Estimates, from a fitted model

# ML-estimated fundamental gap [eV]; ML-estimated melting temperature [K]; ML-estimated modulus of rigidity [gigapascals]; ML-estimated thermal conductivity λ [W/(m K)]
CsDy2K3S5, 3.0, 1431, 18.6, 1.06
Sr3Dy2P4O16, 7.0, 1756, 45.3, 1.62
GeO0.06Se0.94, 1.2, 832, 18.9, 1.33
Cs3Sb1.06Bi0.94Cl9, 2.8, 887, 7.8, 0.312
RbCd3.99Zn0.01As3 (R-3m), 0.45, 1008, 17.2, 1.25
Co2Nd2Se2O3 (I4/mmm), 1.4, 1748, 42.4, 2.41
TiCo0.75Ni0.25O3, 2.2, 1747, 74, 3.03
NaK3Te2S8 (P-3m1), 2.2, 672, 9.0, 0.80
NaLa0.4Nd0.6S3, 2.4, 1151, 20.0, 0.89
Fe2VO6, 1.4, 1405, 57, 5.2
CoGeP, 0.36, 1195, 101, 8.9
Al0.3Ga0.7CuTe2, 1.5, 1123, 24.9, 3.85
BiLaTeSeO, 0.25, 1399, 25.5, 1.08
As4Os, 0.29, 1405, 91, 8.1
CdBi0.85B0.15ClO2, 3.1, 1089, 19.9, 1.00
KMnAs3C3, 1.7, 714, 9.0, 3.38
GaN0.94As0.06, 2.7, 2088, 111, 45.8
Ca5Ge2P6, 1.2, 1540, 33.7, 2.35
Ca3MoO6, 2.9, 2280, 60, 2.91
Rb3Ta2CuS12, 1.9, 980, 10.0, 0.98
Sr0.4Eu0.6Zn2N2, 1.4, 1593, 70, 4.25
Sc3EuCa2O8, 3.9, 2332, 81, 3.23
Zn0.57Mg0.43Ga2O4, 4.7, 1974, 81, 7.8
Na2CsI3, 5.4, 822, 6.8, 0.67
LaBa2InSe5, 2.3, 1464, 21.7, 0.66
Cs3La3Ho4Se6O30, 4.9, 1518, 31.2, 1.83
RbI0.98Br0.02, 5.9, 906, 5.0, 1.89
RbAg5Te3, 0.61, 1039, 11.2, 0.193
GaTa5Te14 (P2_1/c), 0.10, 1265, 17.7, 1.29
Ba3Bi(PO4)3, 4.0, 1469, 32.5, 1.41
FeS0.75O0.25, 0.9, 1388, 32.5, 3.64
Zn0.9Cd0.1S, 3.4, 1731, 30.4, 6.6